Estimates, from a fitted model

Columns: ML-estimated bulk modulus [GPa]; ML-estimated Debye θ [K]
Mo₀.₇Rh₀.₃, 282, 384
Cu₄TeP₁₂, 70, 394
KNaCrO₄ (Pna2₁, No. 33), 30.4, 325
Bi0.15Sb1.85Te3, 37.0, 165
CaAlN₂, 126, 643
Al₀.₈Cr₆.₃₂W₀.₈₆₂₄Ru₀.₀₁₇₆, 203, 506
TmMg₂Bi₂, 44.0, 210
Fe₀.₉₆₀₃Mo₀.₀₀₉₇Sb₂, 86, 340